Values estimated by a neural network for possibly hypothetical materials (not calculations):

ML-r2SCAN+rVV10 run on TiN(001)/O-terminated PtCoO2(01−11) (delafossite structure) interface (remark: this method failed a lab check) finished: interfacial cleavage energy = 2.36 J m⁻²
ML-r2SCAN+rVV10 run on Cu3Au(111)/Ni2Si(210) (Co2Si structure) interface (remark: this method failed a lab check) finished: interfacial cleavage energy = 3.16 J m⁻²
ML-r2SCAN+rVV10 run on Mo(110)/WB(112) (α-MoB structure) interface (remark: this method failed a lab check) finished: interfacial cleavage energy = 5.06 J m⁻²
ML-r2SCAN+rVV10 run on Zn(0001)/CaO(110) (rock salt structure) interface (remark: this method failed a lab check) finished: interfacial cleavage energy = 1.39 J m⁻²
ML-r2SCAN+rVV10 run on Al(111) on CoSi2(110) (fluorite structure) (remark: this method failed a lab check) finished: interfacial cleavage energy = 2.72 J m⁻²
ML-r2SCAN+rVV10 run on W(110)/LiTaO3(11−20) (lithium niobate structure) interface (remark: this method failed a lab check) finished: interfacial cleavage energy = 2.21 J m⁻²
ML-r2SCAN+rVV10 run on Al3Sc(111)/TiO2-terminated SrTiO3(001) (cubic perovskite structure) interface (remark: this method failed a lab check) finished: interfacial cleavage energy = 1.53 J m⁻²
ML-r2SCAN+rVV10 run on CuAu(101)/CaTiO3(001) (orthorhombic perovskite structure) interface (remark: this method failed a lab check) finished: interfacial cleavage energy = 0.85 J m⁻²
ML-r2SCAN+rVV10 run on TiN(001)/HfC(110) (rock salt structure) interface (remark: this method failed a lab check) finished: interfacial cleavage energy = 2.92 J m⁻²
ML-r2SCAN+rVV10 run on Pt3Sn(111)/MoB(112) (α-MoB structure) interface (remark: this method failed a lab check) finished: interfacial cleavage energy = 3.51 J m⁻²
ML-r2SCAN+rVV10 run on RuAl(110)/LiTaO3(11−20) (lithium niobate structure) interface (remark: this method failed a lab check) finished: interfacial cleavage energy = 1.64 J m⁻²
ML-r2SCAN+rVV10 run on Au(001)/CaO(001) (rock salt structure) interface (remark: this method failed a lab check) finished: interfacial cleavage energy = 0.87 J m⁻²